Surrogate-model predictions

ML-predicted r2SCAN gives Nb migration by the interstitial mechanism in Al2O3 (space group R-3c) (corundum, charge +1) a migration barrier of 3.03 eV.

surrogate r2SCAN gives Te-vacancy-assisted migration of Te-site C in zinc-blende CdTe (2- charge state) a migration barrier of 1.9 eV.

ML-estimated HSE06 predicts that a Cl interstitial defect neighboring a substitutional Sn atom in cubic diamond (C) (remark: shallow levels aren't counted) has a (0/-1) CTL above the VBM of 4.11 eV.

estimated HSE06 predicts that a Cr interstitial defect neighboring a Si substitutional on In in bixbyite In2O3 (space group Ia-3) (remark: shallow levels aren't counted) has a (+4/+3) CTL above the VBM of 0.99 eV.

ML-predicted r2SCAN gives Pd diffusing interstitially in garnet Y3Al5O12 (neutral charge state) a migration barrier of 0.49 eV.

estimated HSE06 gives a Si substitutional on O neighboring a Hf substitutional on Be in wurtzite BeO (remark: shallow levels aren't counted) a (0/-1) CTL above the VBM of 7.83 eV.

surrogate HSE06 predicts that a Li interstitial defect neighboring a substitutional Ag atom in diamond cubic Si has a pairing energy for (Ag(Si)–Li(i)) (q = -1) from Ag(Si) (q = -2) + Li(i) (q = +1) (> 0 is attractive) of 1.2 eV.

ML-HSE06 predicts that an O interstitial neighboring a Br substitutional on O in A-type La2O3 (remark: shallow levels aren't counted) has a (+1/-1) CTL below the CBM of 3.32 eV.

surrogate HSE06 gives Y on Hf's site next to a vacancy of Hf in monoclinic HfO2 (space group P21/c) a pairing energy for Fermi level in the middle of the gap (> 0 is attractive) of -0.62 eV.

estimated HSE06 gives a S substitutional on Ge neighboring a P substitutional on Ge in zinc-blende SiGe (space group F-43m) (an ordered alloy) (remark: shallow levels aren't counted) a (+2/+1) CTL above the VBM of 0.27 eV.

ML-estimated r2SCAN gives Pt diffusing interstitially in rutile SnO2 (1+ charge state) a migration barrier of 0.54 eV.

surrogate r2SCAN gives Se-vacancy-assisted migration of Se-site C in zinc-blende ZnSe (2+ charge state) a migration barrier of 1.71 eV.

ML-estimated HSE06 gives a F interstitial defect neighboring a Ga substitutional on Ge in rutile GeO2 (space group P4_2/mnm) (remark: shallow levels aren't counted) a (0/-1) CTL above the VBM of 0.91 eV.

ML-HSE06 predicts that a Ga interstitial neighboring a Cl substitutional on N in hexagonal GaN has a pairing energy for (Cl(N)–Ga(i)) (q = +5) from Cl(N) (q = +2) + Ga(i) (q = +3) (> 0 is attractive) of -2.38 eV.

ML-estimated HSE06 predicts that a Te substitutional on O neighboring a La substitutional on Mg in rock-salt MgO (remark: shallow levels aren't counted) has a (+5/+4) CTL above the VBM of 0.06 eV.

surrogate r2SCAN gives Si-vacancy-assisted migration of Si-site Fe in 4H-SiC (neutral charge state) a migration barrier of 4.95 eV.

surrogate HSE06 predicts that a P substitutional on N neighboring a C substitutional on B in c-BN has a pairing energy for (C(B)–P(N)) (q = +1) from C(B) (q = +1) + P(N) (q = 0) (> 0 is attractive) of 0.72 eV.

ML-predicted HSE06 gives a F-on-Ca antisite defect neighboring a C substitutional on Ca in CaF2 (space group Fm-3m) (remark: shallow levels aren't counted) a (-2/-3) CTL above the VBM of 6.43 eV.

ML-predicted HSE06 gives Nb on Zr's site next to Nb on Zr's site in monoclinic ZrO2 (space group P21/c) (remark: shallow levels aren't counted) a (+2/+1) CTL above the VBM of 3.6 eV.

estimated HSE06 gives Ag on Ge's site next to Sn on Ge's site in diamond-cubic Ge (space group Fd-3m) a pairing energy for neutral defects (> 0 is attractive) of 0.17 eV.

surrogate HSE06 predicts that a Mn interstitial defect neighboring a N vacancy defect in β-Si3N4 (remark: shallow levels aren't counted) has a (+2/+1) CTL above the VBM of 1.19 eV.

ML-predicted HSE06 predicts that Ge on Cu's site next to interstitial Fe in Cu2O (space group Pn-3m) (remark: shallow levels aren't counted) has a (+2/+1) CTL above the VBM of 0.41 eV.

ML-estimated HSE06 gives a Zn substitutional on Hf neighboring an Y substitutional on Hf in HfZrO4 (space group Pc) (an ordered alloy) (remark: shallow levels aren't counted) a (0/-1) CTL above the VBM of 0.86 eV.

surrogate r2SCAN predicts that Nb diffusing interstitially in wurtzite ZnO (5+ charge state) has a migration barrier of 1.53 eV.